## ZnSiWO6 (P-31c)
ML-DFT-r2SCAN results
Ranganathan–Ostoja-Starzewski anisotropy index: 1.61